Machine-learning estimates, not calculations

indium gallium zinc oxide (P2/m), complex of B on the In site and Y on the In site, an ordered alloy; ML-HSE06 hybrid DFT; binding energy E_b for E_F at midgap (isolated defects minus complex): 0.26 eV
gallium monoarsenide, complex of Se on the As site and a Ga vacancy defect; estimated HSE06 hybrid DFT (remark: shallow levels aren't counted); (1-/2-) CTL below the CBM: 0.9 eV
zircon-type hafnium(IV) silicate, complex of Be on the Hf site and La on the Hf site; surrogate HSE06 hybrid DFT (remark: shallow levels aren't counted); donor ionization energy (1+/0): 6.8 eV
baddeleyite-type hafnium(IV) oxide, complex of La on the Hf site and Cr at an interstitial site; ML-HSE06 hybrid DFT (remark: shallow levels aren't counted); (2+/1+) CTL above the VBM: 2.35 eV
SiC (P63mc), Sn migration by the vacancy mechanism, 4H, on C's site, paired with a vacancy of C, charge -2; estimated r2SCAN meta-GGA; migration barrier: 4.28 eV
gallium mononitride, complex of C on the Ga site and the Ga self-interstitial; ML-estimated HSE06 hybrid DFT (remark: shallow levels aren't counted); (4+/2+) CTL above the VBM: 0.95 eV
zinc-blende ZnS (F-43m), complex of Y on the Zn site and Cr at an interstitial site; ML-predicted HSE06 hybrid DFT; binding energy E_b for Y_Zn• + Cr_i′ -> (Y_Zn–Cr_i)× (isolated defects minus complex): 0.91 eV
monoclinic zirconium(IV) oxide (P21/c), complex of Te on the O site and a Zr vacancy defect; estimated HSE06 hybrid DFT; binding energy E_b for neutral pair from neutral constituents (isolated defects minus complex): 5.85 eV
CuAu-type InGaAs2, complex of S on the As site and Zr on the Ga site, an ordered alloy; ML-estimated HSE06 hybrid DFT; binding energy E_b for S_As• + Zr_Ga• -> (S_As–Zr_Ga)•• (isolated defects minus complex): -0.28 eV
α-aluminum(III) oxide (R-3c), complex of Se on the O site and Te on the O site; ML-HSE06 hybrid DFT (remark: shallow levels aren't counted); (4+/3+) CTL below the CBM: 7.33 eV
rhombohedral perovskite lanthanum aluminium oxide, complex of B on the La site and F at an interstitial site; ML-predicted HSE06 hybrid DFT (remark: shallow levels aren't counted); acceptor ionization energy (0/1-): 1.18 eV
sinoite (disilicon dinitride oxide), complex of P on the Si site and Y on the Si site; ML-predicted HSE06 hybrid DFT; binding energy E_b for P_Si′ + Y_Si′ -> (P_Si–Y_Si)′′ (isolated defects minus complex): 0.09 eV
beta-Ga2O3 (C2/m), La on Ga's site next to N on O's site; ML-estimated HSE06 hybrid DFT (remark: shallow levels aren't counted); (1+/0) CTL above the VBM: 1.9 eV
zirconium(IV) silicate (I41/amd), complex of Y on the Zr site and Cl at an interstitial site; ML-estimated HSE06 hybrid DFT (remark: shallow levels aren't counted); (1-/2-) CTL above the VBM: 4.33 eV
alpha-quartz germanium(IV) oxide (P3121), complex of Hf on the Ge site and Nb on the Ge site; ML-predicted HSE06 hybrid DFT; binding energy E_b for neutral pair from neutral constituents (isolated defects minus complex): 0.27 eV
β-trisilicon tetranitride, complex of a N vacancy defect and a N vacancy defect; ML-predicted HSE06 hybrid DFT; binding energy E_b for neutral pair from neutral constituents (isolated defects minus complex): 1.67 eV